Learned estimates of DFT results for known or invented materials.

[ML-r²SCAN+U] SrCVO4 (I4mm, No. 107): transverse contraction ratio = 0.307
[ML-r2SCAN meta-GGA] FrTl7V40Se8 (R3m, No. 160): cohesive energy including spin-orbit coupling = 4.23 eV/atom
[ML-r2SCAN meta-GGA] RhPd2Mn (Immm, No. 71): E-modulus = 181 GPa
[ML-r2SCAN meta-GGA] Ti2AlSb3 (P-4m2, No. 115): reflectance dip wavelength = 611 nm
[ML-r2SCAN meta-GGA] FePdCuSn (F-43m): estimated band gap with SOC = 0.00 eV
[ML-r²SCAN+rVV10] BaMg2As2 (P-3m1), at 300 K: cutoff frequency for 90% of the phonon heat transport = 122 1/cm
[ML-r²SCAN and HSE06] LiAl(SeO4)2 (C2): ionic contribution to the dielectric constant = 2.67
[ML-r2SCAN meta-GGA] Pd20Al3B6 (Fm-3m, No. 225): reflectance dip wavelength = 525 nm